Surrogate-model predictions for real and hypothetical materials (not first-principles results).

| formula | space group | system | functional | remark | result |
|---|---|---|---|---|---|
| Rb2LiTm3Te4Se2 | P2_12_12_1 | - | ML-r2SCAN | - | electron effective mass 0.59 m₀ |
| HfAl3 in contact with GaP(001) | - | - | ML-r²SCAN with HSE06 band edges | this method failed a lab check | electron barrier height 1.01 eV |
| Ba2CaAsO6 | Fm-3m | - | ML-r2SCAN | - | formation energy from the elements -2.47 eV/atom |
| Gd3GaO6 | Cmc2_1 | (110)-oriented surface | an ML model of the study of adsorption in HSE06 (starting from r²SCAN's structures) | - | HSE06 ΔE_ads(F) 0.72 eV |
| Sn3At4Pb3I8 | C2/m | - | ML-r²SCAN+rVV10 | - | formation energy from the elements -0.56 eV/atom |
| SiB2O5 | P2_1 | - | ML-r2SCAN | - | effective hole mass 5.7 m₀ |
| amorphous Sb4Ge85S11 | - | - | ML-r²SCAN with HSE06's shift | a learned potential made the glass; this method failed a lab check | estimated Tauc bandgap E_g 0.36 eV |
| SbAs3Se6 | P2_1/m | N substituting for Se | ML-HSE06 | further charges may be stable | E(0/−) - E_VBM 0.00 eV |
| Cs2CoGeO4 | Cmc2_1 | - | ML-r²SCAN+U | - | electron effective mass 0.46 m₀ |
| LaScTe3 | P2_1 | - | ML-r²SCAN, over all directions | - | electron effective mass 0.72 m₀ |
| crystalline Ti3Nb on amorphous HfO2 with 7 O/nm² between them | - | - | ML-r2SCAN | a learned potential made the glass; this method failed a lab check | EWF 3.74 eV |
| MgS/Zn0.9375Cd0.0625S0.8125Te0.1875 interface, (001) orientation, at the in-plane lattice constant of Zn0.6875Mg0.3125S | - | - | ML-HSE06+SOC | this method failed a lab check | conduction band offset of Zn0.9375Cd0.0625S0.8125Te0.1875 with respect to MgS -0.44 eV |